Estimates from a network trained on simulations for possibly hypothetical materials:

| Compound | Functional | Remark | Effective work function [eV] |
|---|---|---|---|
| crystalline VC in contact with Al₂O₃ | ML-r2SCAN | a learned potential made the glass; this method failed a lab check | 4.4 |